Surrogate-model predictions

Formula  Functional  Remark  Result
MAX-phase Zr2InN(0001)/monoclinic AlGa3N4(010) [wurtzite (11-20)]  ML-predicted r²SCAN+rVV10  this method failed a lab check: work of separation  work per unit area to separate the interface into two free surfaces 3.42 J/m^2
Pm-3m ScAl3(110) on Pbam PbZrO3(100)  ML-predicted r²SCAN+rVV10  this method failed a lab check: work of separation  work per unit area to separate the interface into two free surfaces 1.18 J/m^2
Ibam Ba2ZnAs2(110) on Pnnm FeAs2(001)  ML-predicted r²SCAN+rVV10  -  work per unit area to separate the interface into two free surfaces 1.07 J/m^2
cubic ZrRh3(110)/monoclinic TiS3(10-1)  ML-predicted r²SCAN+rVV10  this method failed a lab check: work of separation  work per unit area to separate the interface into two free surfaces 3.17 J/m^2
Fd-3m LuRh2(110) on Im-3m Ir3Ge7(110)  ML-predicted r²SCAN+rVV10  -  work per unit area to separate the interface into two free surfaces 3.68 J/m^2
tetragonal Sn(110)/orthorhombic Pd7Se4(110)  ML-predicted r²SCAN+rVV10  -  work per unit area to separate the interface into two free surfaces 2.11 J/m^2
bct In(110)/P-AuBr(001)  ML-predicted r²SCAN+rVV10  this method failed a lab check: work of separation  work per unit area to separate the interface into two free surfaces 0.3 J/m^2
Pmmn TaNi3(001) on Fm-3m HoAs(100)  ML-predicted r²SCAN+rVV10  -  work per unit area to separate the interface into two free surfaces 2.47 J/m^2
I4/mcm BaTe2(101) on I41/amd TbPO4(100)  ML-predicted r²SCAN+rVV10  -  work per unit area to separate the interface into two free surfaces 0.69 J/m^2
tetragonal TaO2(110)/hexagonal Re(0001)  ML-predicted r²SCAN+rVV10  -  work per unit area to separate the interface into two free surfaces 2.31 J/m^2
hexagonal Ti(0001)/tetragonal Hf3Ge2(100)  ML-predicted r²SCAN+rVV10  -  work per unit area to separate the interface into two free surfaces 3.99 J/m^2
K(110) on Al-ended V2AlC(0001) (211 MAX structure)  ML-predicted r²SCAN+rVV10  this method has passed no lab check, and failed one on pairs that react  reversible work per unit area to separate the interface into two free surfaces 0.84 J/m^2
C2/m Ga2O3(100) on F-43m NbFeSb(100)  ML-predicted r²SCAN+rVV10  -  work per unit area to separate the interface into two free surfaces 1.05 J/m^2
Au(001) on scheelite-type CaMoO4(112)  ML-predicted r²SCAN+rVV10  this method failed a lab check: a work of adhesion's change between two substrates  reversible work per unit area to separate the interface into two free surfaces 0.59 J/m^2
cubic Ba2MgWO6(111)/hexagonal InGaO3(0001)  ML-predicted r²SCAN+rVV10  -  work per unit area to separate the interface into two free surfaces 1.06 J/m^2
rhombohedral Ga2O3(01-12)/hexagonal CdSe(11-20)  ML-predicted r²SCAN+rVV10  -  work per unit area to separate the interface into two free surfaces 0.81 J/m^2
β-Ta2N(10-10)/hexagonal Ti(10-11)  ML-predicted r²SCAN+rVV10  -  work per unit area to separate the interface into two free surfaces 4.9 J/m^2
hexagonal SrAg5(0001)/rhombohedral Zr3O(0001)  ML-predicted r²SCAN+rVV10  -  work per unit area to separate the interface into two free surfaces 2.97 J/m^2
orthorhombic BaMgF4(010)/orthorhombic GdScO3(001)  ML-predicted r²SCAN+rVV10  -  work per unit area to separate the interface into two free surfaces 1.27 J/m^2
orthorhombic FeAl6(001)/tetragonal NbP(001)  ML-predicted r²SCAN+rVV10  -  work per unit area to separate the interface into two free surfaces 3.77 J/m^2
cubic TbHg(100)/tetragonal YSi2(103)  ML-predicted r²SCAN+rVV10  -  work per unit area to separate the interface into two free surfaces 2.44 J/m^2
hexagonal SrAg5(0001)/cubic Pd3Sn(111)  ML-predicted r²SCAN+rVV10  -  work per unit area to separate the interface into two free surfaces 2.4 J/m^2
tetragonal ZrH2(101)/tetragonal KrF2(112)  ML-predicted r²SCAN+rVV10  this method failed a lab check: work of separation  work per unit area to separate the interface into two free surfaces 5.58 J/m^2
Bi(0001) on WSi-ended W5Si3-type W5Si3(110)  ML-predicted r²SCAN+rVV10  this method has passed no lab check, and failed one on pairs that react  reversible work per unit area to separate the interface into two free surfaces 2.1 J/m^2
Ir(001) on NbSi2(0001) (C40 structure)  ML-predicted r²SCAN+rVV10  this method has passed no lab check, and failed one on pairs that react  reversible work per unit area to separate the interface into two free surfaces 5.42 J/m^2
hexagonal HfB2(10-11)/cubic SiGe(110)  ML-predicted r²SCAN+rVV10  this method failed a lab check: work of separation  work per unit area to separate the interface into two free surfaces 2.55 J/m^2
D03 Fe3Si(110)/cubic K2SiF6(111)  ML-predicted r²SCAN+rVV10  this method failed a lab check: work of separation  work per unit area to separate the interface into two free surfaces 0.18 J/m^2
Ce(001) on GaPO4(01−12) (berlinite structure)  ML-predicted r²SCAN+rVV10  this method failed a lab check: a work of adhesion's change between two substrates  reversible work per unit area to separate the interface into two free surfaces 2.29 J/m^2
tetragonal TaMoN(001)/β-SiB3(100)  ML-predicted r²SCAN+rVV10  this method failed a lab check: work of separation  work per unit area to separate the interface into two free surfaces 2.72 J/m^2
trigonal MgI2(0001)/orthorhombic Ag2BaSnSe4(010)  ML-predicted r²SCAN+rVV10  -  work per unit area to separate the interface into two free surfaces 0.19 J/m^2
cubic VH2(111)/cubic LaMg(110)  ML-predicted r²SCAN+rVV10  -  work per unit area to separate the interface into two free surfaces 1.96 J/m^2
hexagonal WSe2(0001)/rhombohedral RbErS2(0001)  ML-predicted r²SCAN+rVV10  -  work per unit area to separate the interface into two free surfaces 0.24 J/m^2